| Formula | Symmetry | Case | Theory | Remark | E(0/-1) - E_VBM [eV] |
|---|---|---|---|---|---|
| Sr2Si | Pnma, no. 62 | B replacing Si (B_Si) | ML-HSE06 | further charges may be stable | 0.69 |